Machine-learning estimates, not calculations

Within surrogate hybrid DFT (HSE06), Mo on C's site next to vanadium (V, which isn't a vacancy) on Si's site in 4H-SiC [P63mc] is found to have a binding energy (positive if they attract) (Fermi level at the valence band's top) of 0.18 eV.

Substitutional P on the O sublattice next to S on the O site in rock-salt MgO was studied in estimated HSE06, where its neutral binding energy equals 0.45 eV.

Interstitial O next to interstitial vanadium (V, which isn't a vacancy) in diamond cubic Si [Fd-3m] was studied in surrogate DFT-HSE06, where its Eb (isolated defects minus complex) for O(i)⁰ + vanadium(i)⁺ ⇌ (O(i)-vanadium(i))⁺ equals 0.79 eV.

Within ML-predicted HSE06, the Cd-on-In substitution and substitutional Zr on the In site side by side in cubic In2O3 is found to have a neutral-state association energy of 2.42 eV.

Within ML-estimated HSE06, the Ca_Hf-Mo_Hf complex in monoclinic HfO2 is found to have a binding energy (positive if they attract) (between neutral defects) of 4.53 eV.

Within ML-predicted HSE06, interstitial K paired with the La_Ge substitutional defect at nearest-neighbour distance in SiGe, ordered as zinc blende (the real alloy is random) is found to have a fixed-charge binding energy (q = 0) of 0.6 eV.

F on N's site next to Sn on Ga's site in hexagonal GaN was studied in ML-HSE06, where its pair binding energy at total charge +3 equals -1.38 eV.

Within ML-estimated HSE06, the Na_i defect immediately neighbouring Fe on the Si sublattice in β-Si3N4 is found to have a binding energy (positive if they attract) (Fe_Si(-1) + Na_i(+1) → Fe_Si–Na_i(0)) of 0.94 eV.

Within ML-predicted HSE06, a complex of the N_i defect and the Br-on-As substitution at nearest-neighbour separation in CuAu-I ordered InGaAs2 (an ordered alloy) is found to have a complex binding energy, Br_As(+2) + N_i(-1) → Br_As–N_i(+1) of 1.1 eV.

Within ML-estimated HSE06, substitutional boron on the germanium sublattice paired with antimony substituting for germanium in diamond-cubic Ge [Fd-3m] is found to have a binding energy in the neutral charge state of 1.09 eV.

Within ML-HSE06, an extra Fe atom between lattice sites immediately neighbouring La occupying one Zr site in m-ZrO2 is found to have a neutral complex dissociation energy of 3.46 eV.

Substitutional In on the Hf site next to Zn substituting for Zr in Hf0.5Zr0.5O2 in hafnia's polar orthorhombic form, with Hf and Zr in alternate (001) planes was studied in estimated HSE06, where its fixed-charge binding energy for In_Hf(-1) + Zn_Zr(-2) → In_Hf–Zn_Zr(-3) equals -0.16 eV.

A complex of magnesium replacing a germanium atom and substitutional silicon on the germanium sublattice in α-quartz GeO2 [P3121] was studied in ML-HSE06, where its pair binding energy at total charge +2 equals 0.47 eV.

Within ML-HSE06, a Cr_i interstitial beside the aluminum vacancy in alpha-Al2O3 [R-3c] is found to have a binding energy when E_F lies at the conduction band's bottom of 0.34 eV.

One Bi atom in place of a host C atom immediately neighbouring Ag at a site normally held by C in diamond (C) was studied in estimated HSE06, where its binding energy (positive if they attract) (Ag_C(-1) + Bi_C(+1) → Ag_C–Bi_C(0)) equals 4.84 eV.

Within ML-estimated HSE06, H at an interstitial site paired with the Na_i defect at nearest-neighbour distance in C-type Y2O3 is found to have a binding energy (positive if they attract) (H_i(+1) + Na_i(+1) → H_i–Na_i(+2)) of -0.18 eV.